| formula | symmetry | functional | k-linear spin-splitting coefficient of the valence band [eV Å] |
|---|---|---|---|
| CaGa2Br8 | C2/m | ML-r2SCAN with spin–orbit coupling | 0.0000 |
| Sr6H5N3O3 | P2_1/c | ML-r2SCAN with spin–orbit coupling | 0.0000 |
| La2CuTe4 | P2_1/c | ML-r2SCAN with spin–orbit coupling | 0.0000 |
| MgCdNiMoO6 | C2/m | ML-r2SCAN with spin–orbit coupling | 0.0000 |
| Ag2CdGeS4 | I-42m | ML-r2SCAN with spin–orbit coupling | 0.0944 |
| Lu2CuS4 | P2_1/c | ML-r2SCAN with spin–orbit coupling | 0.0000 |
| Rb3Na6CoCu2O6 | I4mm | ML-r2SCAN with spin–orbit coupling | 0.0647 |
| Mg3SiTeO4 | I-42m | ML-r2SCAN with spin–orbit coupling | 0.1030 |
| Ag16Ga7Al8AsS32 | I-4 | ML-r2SCAN with spin–orbit coupling | 0.1252 |
| NaNpTeSe | R3m | ML-r2SCAN with spin–orbit coupling | 0.1735 |
| SrMo2O5(SO3)2 | P-1 | ML-r2SCAN with spin–orbit coupling | 0.0000 |
| C28H24F2O4Se4 | P-1 | ML-r2SCAN with spin–orbit coupling | 0.0000 |
| SiAs4S8 | C2 | ML-r2SCAN with spin–orbit coupling | 0.0884 |
| Li4HfF8 | Pnma | ML-r2SCAN with spin–orbit coupling | 0.0000 |
| Mg2AlVO6 | C2/m | ML-r2SCAN with spin–orbit coupling | 0.0000 |
| C7H6Cl2N2Se | P-1 | ML-r2SCAN with spin–orbit coupling | 0.0000 |
| Fr3PaS4 | Cmmm | ML-r2SCAN with spin–orbit coupling | 0.0000 |
| Rb2LiAcBr6 | Fm-3m | ML-r2SCAN with spin–orbit coupling | 0.0000 |
| HgIn2Se2S2 | Cccm | ML-r2SCAN with spin–orbit coupling | 0.0000 |
| Si(AsO4)(OH) | C2/c | ML-r2SCAN with spin–orbit coupling | 0.0000 |
| KPO3 | P2_1/c | ML-r2SCAN with spin–orbit coupling | 0.0000 |
| C5H4MgN2O5 | P21/c | ML-r2SCAN with spin–orbit coupling | 0.0000 |
| K2BiWO4(PO4) | Ibca | ML-r2SCAN with spin–orbit coupling | 0.0000 |
| Zn18H10IN3O3 | P-1 | ML-r2SCAN with spin–orbit coupling | 0.0000 |